{"formula": "Ir₄PdRhS₈", "sg": "P4̄2m, No. 111", "xc": "ML-r2SCAN meta-GGA", "ħω_p [eV]": 2.47}
{"formula": "Gd₃InO", "sg": "Pm3̄m, No. 221", "xc": "ML-r2SCAN+U", "B0 [GPa]": 80}
{"formula": "Na₂H₂As₂O₇", "sg": "Fddd, No. 70", "xc": "ML-r2SCAN meta-GGA", "average electron effective mass [m_e]": 0.52}
{"formula": "orthorhombic Sb₂S₃(100) on cubic In₂O₃(110)", "xc": "ML-r2SCAN+rVV10", "remark": "this method failed a lab check", "W_sep [J/m^2]": 0.75}
{"formula": "Si₂O₃(SO₃)", "sg": "C2/m, No. 12", "case": "300 K", "xc": "ML-r2SCAN meta-GGA", "lattice thermal conductivity without isotope scattering [W/m-K]": 4.2}
{"formula": "a-Si-S-Sr (31 at.% S and 25 at.% Sr, balance Si)", "xc": "ML-r2SCAN with HSE06's shift", "remark": "a learned potential made the glass; this method failed a lab check", "predicted band gap energy by the Tauc method [eV]": 2.11}
{"formula": "Sc₅AuGa₂", "sg": "I4/mcm, No. 140", "xc": "ML-r2SCAN meta-GGA", "ħω_p [eV]": 1.74}
{"formula": "KY₂NbO₆", "sg": "C2/m, No. 12", "xc": "ML-r2SCAN meta-GGA", "ε∞": 3.64}
{"formula": "Fr₂PuI₆", "sg": "Fm3̄m, No. 225", "xc": "ML-r2SCAN+U+rVV10", "average electron effective mass [m_e]": 6.2}
{"formula": "Pb₃Ca on a-Al₂O₃, interfacial oxygen 7 nm⁻²", "xc": "ML-r2SCAN meta-GGA", "remark": "a learned potential made the glass", "unrelaxed interfacial separation energy per unit area [J/m^2]": 2.69}
{"formula": "MgNiTi2O6", "sg": "R3", "xc": "ML-r2SCAN+U", "B0 [GPa]": 189}
{"formula": "ScRh₃/BAs(110)", "xc": "ML-r2SCAN with HSE06 band edges", "remark": "this method failed a lab check", "n-type SBH [eV]": 1.44}
{"formula": "ScHfCoCu", "sg": "F-43m", "case": "(110) surface", "xc": "ML-r2SCAN meta-GGA", "workfunction [eV]": 3.84}
{"formula": "monolayer GaSe on RuO2(110)", "xc": "ML-r2SCAN+rVV10 with HSE06 band edges", "remark": "this method failed a lab check", "n-type SBH [eV]": 2.09}
{"formula": "cubic SnTe(100) on orthorhombic NiSi(001)", "xc": "ML-r2SCAN+rVV10", "remark": "this method failed a lab check", "W_sep [J/m^2]": 1.36}
{"formula": "a-S-As-Te-Ge (35 at.% As, 17 at.% Te and 10 at.% Ge, balance S)", "xc": "ML-r2SCAN+rVV10", "remark": "a learned potential made the glass", "energy of formation ΔEf [eV/atom]": -0.06}
{"formula": "ordered NaAcTa₀.₅Nb₀.₅N₃", "sg": "C2/c, No. 15", "xc": "ML-r2SCAN meta-GGA", "hole effective mass mh* [m_e]": 1.10}
{"formula": "Al2OCl3", "sg": "C2/m", "xc": "ML-r2SCAN+rVV10", "hole effective mass mh* [m_e]": 5.1}
{"formula": "BaMn₃O₆", "sg": "C2/m, No. 12", "case": "neutral oxygen vacancy (V_O), O-rich", "xc": "ML-r2SCAN meta-GGA", "formation energy E_f [eV]": 2.94}
{"formula": "a-Se-S-As (23 at.% S and 8 at.% As, balance Se)", "xc": "ML-r2SCAN+D3", "remark": "a learned potential made the glass", "per-atom formation energy [eV/atom]": 0.07}
{"formula": "MgMnOTe2", "sg": "C2/m", "xc": "ML-r2SCAN meta-GGA", "ΔHf [eV/atom]": -1.20}
{"formula": "ScIn3Se6", "sg": "P-31m", "xc": "ML-evGW0", "predicted Eg [eV]": 2.08}
{"formula": "cubic YB₆(110)/orthorhombic Ag₂BaSnSe₄(010) Schottky contact", "xc": "ML-r2SCAN+rVV10 with HSE06 band edges", "remark": "this method failed a lab check", "n-type SBH [eV]": 0.75}
{"formula": "Li₄Cr₃O₁₀", "sg": "I4/mmm, No. 139", "xc": "ML-HSE06 hybrid DFT", "predicted Eg [eV]": 2.10}
{"formula": "Pd(111) on NaTaO3(120) (orthorhombic perovskite structure)", "xc": "ML-r2SCAN+rVV10 with HSE06 band edges", "n-type SBH [eV]": 0.85}
{"formula": "rhombohedral YOF(0001) on chalcopyrite CuAlTe₂(110)", "xc": "ML-r2SCAN+rVV10", "remark": "this method failed a lab check", "W_sep [J/m^2]": 0.48}
{"formula": "V3Cr7", "sg": "C2/m", "case": "(110) surface", "xc": "ML-r2SCAN meta-GGA", "surface energy [J/m^2]": 2.69}
{"formula": "SrBe(PO₄)F", "sg": "P2₁/c, No. 14", "xc": "ML-r2SCAN+rVV10", "remark": "without LO-TO splitting", "ω_max(Γ) [cm^-1]": 1181}
{"formula": "amorphous silicon boron phosphorus oxide (Si₀.₅₁B₀.₄P₀.₀₉O₁.₈₄₅)", "xc": "ML-r2SCAN+rVV10", "remark": "a learned potential made the glass", "E-modulus [GPa]": 44.4}
{"formula": "Hf₃Ir₅", "sg": "Cmmm, No. 65", "xc": "ML-r2SCAN meta-GGA", "ΔHf [eV/atom]": -0.98}
{"formula": "a-SiBaON (36.7 at.% Si, 3.2 at.% Ba, 27 at.% O and 33.1 at.% N)", "xc": "ML-r2SCAN with HSE06's shift", "remark": "a learned potential made the glass; this method failed a lab check", "predicted band gap energy by the Tauc method [eV]": 4.89}
{"formula": "Pd₄SnSb (013)", "sg": "Pnma, No. 62", "xc": "ML-r2SCAN meta-GGA", "hydrogen adsorption energy calculated with the r²SCAN functional [eV]": -0.47}